amorphous HfO2–largely disordered Pb3Ti interface by ML-r2SCAN (remark: a learned potential made the glass; this method failed a lab check) -> gate electrode EWF 3.83 eV
amorphous ZrO2–largely disordered Hf3Ni interface, with 7 interfacial O atoms per nm² by ML-r2SCAN (remark: a learned potential made the glass; this method failed a lab check) -> gate electrode EWF 3.55 eV
amorphous ZrO2–CdHf interface by ML-r2SCAN (remark: a learned potential made the glass; this method failed a lab check) -> gate electrode EWF 3.68 eV
amorphous Al2O3–Ir3Zr interface, with 2 interfacial O atoms per nm² by ML-r2SCAN (remark: a learned potential made the glass; this method failed a lab check) -> gate electrode EWF 4.65 eV
amorphous ZrO2–LuW interface by ML-r2SCAN (remark: a learned potential made the glass; this method failed a lab check) -> gate electrode EWF 3.57 eV
crystalline MoTiC2 on amorphous Al2O3 by ML-r2SCAN (remark: a learned potential made the glass; this method failed a lab check) -> gate electrode EWF 4.17 eV
Sc3Hf on amorphous SiO2 by ML-r2SCAN (remark: a learned potential made the glass; this method failed a lab check) -> gate electrode EWF 3.35 eV
amorphous ZrO2–NbSi3 interface, with 4.5 interfacial O atoms per nm² by ML-r2SCAN (remark: a learned potential made the glass; this method failed a lab check) -> gate electrode EWF 3.91 eV
amorphous ZrO2–Ta3Y interface by ML-r2SCAN (remark: a learned potential made the glass; this method failed a lab check) -> gate electrode EWF 3.61 eV
amorphous HfO2–crystalline Hf3NbC4 interface, with 4.5 interfacial O atoms per nm² by ML-r2SCAN (remark: a learned potential made the glass; this method failed a lab check) -> gate electrode EWF 3.60 eV
amorphous Al2O3–Ti3Cu interface by ML-r2SCAN (remark: a learned potential made the glass; this method failed a lab check) -> gate electrode EWF 3.76 eV
crystalline HfTaN2 on amorphous HfO2 by ML-r2SCAN (remark: a learned potential made the glass; this method failed a lab check) -> gate electrode EWF 4.23 eV
CaLa on amorphous HfO2 by ML-r2SCAN (remark: a learned potential made the glass; this method failed a lab check) -> gate electrode EWF 3.24 eV
crystalline IrMo on amorphous ZrO2 with 7 O/nm² between them by ML-r2SCAN (remark: a learned potential made the glass; this method failed a lab check) -> gate electrode EWF 5.12 eV
amorphous Al2O3–Sr3Co interface by ML-r2SCAN (remark: a learned potential made the glass; this method failed a lab check) -> gate electrode EWF 3.25 eV
amorphous Al2O3–crystalline Hf3AlN4 interface by ML-r2SCAN (remark: a learned potential made the glass; this method failed a lab check) -> gate electrode EWF 4.51 eV